ML-r2SCAN meta-GGA predicts that Er2O4SeSi (Pbcm) has a Debye temperature θD from the average phonon frequency of 710 K.
ML-r2SCAN shifted to the HSE06 gap predicts that B3BiO10Sr4 (Cm) has a long-wavelength Δn of 0.036.
ML-r2SCAN shifted to the HSE06 gap gives BiNiInS4 (Imma) a refractive index at a wavelength of 589 nm of 3.45.
ML-r2SCAN meta-GGA predicts that O6PSeSr (P-31c) has a phonon free energy at 298 K of 57 meV atom⁻¹.
ML-r2SCAN meta-GGA predicts that Al8Ba9Cu6Ga4 (Pm) has a resistivity scaling figure of merit ρλ for the best axis of 28.1 ×10⁻¹⁶ Ω m².
ML-r2SCAN meta-GGA predicts that AgCaPSi2 (I-4m2) has a small-sphere absorption in water over the 700–1350 nm range of 6.11 μm²/μm³.
ML-r2SCAN meta-GGA predicts that In3As3IrPd3Pt7 (P4mm) has an incompressibility K of 173 GPa.
ML-HSE06 hybrid DFT predicts that the (010) surface of LaB3N4 (Pm) (from the bulk band edges) has a CBM depth below vacuum of 1.61 eV.